Machine-learning estimates, not calculations

crystal; method; remark; result
film of TaP(001) (I41md) on Sc5Ge3(0001) (P63/mcm); ML-estimated r²SCAN+rVV10; -; work of separation per unit area 3.32 J/m2
film of CuTe(001) (Pmmn) on CoPt(001) (P4/mmm); ML-estimated r²SCAN+rVV10; -; work of separation per unit area 1.53 J/m2
film of ZrRh3(111) (Pm-3m) on B6O(0001) (R-3m); ML-estimated r²SCAN+rVV10; this method failed a lab check: work of separation; work of separation per unit area 4.73 J/m2
film of Nb(110) (Im-3m) on Ag2ZnSnS4(103) (I-42m); ML-estimated r²SCAN+rVV10; this method failed a lab check: work of separation; work of separation per unit area 3.06 J/m2
film of Ti2AlN(0001) (P63/mmc) on Nb3Te4(10-10) (P63/m); ML-estimated r²SCAN+rVV10; -; work of separation per unit area 2.31 J/m2
film of Ca(111) (Fm-3m) on NdCd(100) (Pm-3m); ML-estimated r²SCAN+rVV10; -; work of separation per unit area 1.54 J/m2
film of SmRh(110) (Pm-3m) on Na2Te(111) (Fm-3m); ML-estimated r²SCAN+rVV10; this method failed a lab check: work of separation; work of separation per unit area 0.7 J/m2
film of Ni3N(11-21) (P6322) on Co(0001) (P63/mmc); ML-estimated r²SCAN+rVV10; -; work of separation per unit area 3.95 J/m2
Cu3Au(111) deposited on ZrSi(111); ML-estimated r²SCAN+rVV10; this method has passed no lab check, and failed one on pairs that react; interface separation energy 2.75 J/m2
film of AuSn(0001) (P63/mmc) on AgScSe2(0001) (P-3m1); ML-estimated r²SCAN+rVV10; this method failed a lab check: work of separation; work of separation per unit area 1.17 J/m2
film of Ca4Bi2O(001) (I4/mmm) on BP(110) (F-43m); ML-estimated r²SCAN+rVV10; -; work of separation per unit area 0.86 J/m2
Pnma LaFeO3(100) on R-3m NaLuS2(10-14); ML-estimated r²SCAN+rVV10; -; work of separation per unit area 0.92 J/m2
film of K(100) (Im-3m) on HfRu(100) (Pm-3m); ML-estimated r²SCAN+rVV10; -; work of separation per unit area 1.22 J/m2
film of Bi3Se4(0001) (R-3m) on YPd3(111) (Pm-3m); ML-estimated r²SCAN+rVV10; -; work of separation per unit area 1.78 J/m2
film of Fe(100) (Im-3m) on LaAsTe(001) (Pnma); ML-estimated r²SCAN+rVV10; this method failed a lab check: work of separation; work of separation per unit area 2.25 J/m2
film of HfTe3(001) (P21/m) on MnPd(001) (P4/mmm); ML-estimated r²SCAN+rVV10; -; work of separation per unit area 2.08 J/m2
P6/mmm ScB2(11-20) on Fm-3m ScS(100); ML-estimated r²SCAN+rVV10; -; work of separation per unit area 2.15 J/m2
film of Ag2F(01-11) (P-3m1) on Ta6S(001) (C2/c); ML-estimated r²SCAN+rVV10; -; work of separation per unit area 3.4 J/m2
film of Co(0001) (P63/mmc) on PdTe(0001) (P63/mmc); ML-estimated r²SCAN+rVV10; -; work of separation per unit area 2.34 J/m2
film of GeF2(011) (P212121) on BeO(11-20) (P63mc); ML-estimated r²SCAN+rVV10; -; work of separation per unit area 0.8 J/m2
Be(0001) deposited on ReO3(110); ML-estimated r²SCAN+rVV10; this method has passed no lab check, and failed one on pairs that react; interface separation energy 2.01 J/m2
Pb(111) deposited on Ga-terminated Ti2GaC(0001); ML-estimated r²SCAN+rVV10; this method has passed no lab check, and failed one on pairs that react; interface separation energy 1.29 J/m2
Mg(0001) deposited on SrO(110); ML-estimated r²SCAN+rVV10; this method failed a lab check: a work of adhesion's change between two substrates; interface separation energy 1.34 J/m2
film of PdCoO2(0001) (R-3m) on K(111) (Im-3m); ML-estimated r²SCAN+rVV10; -; work of separation per unit area 2.85 J/m2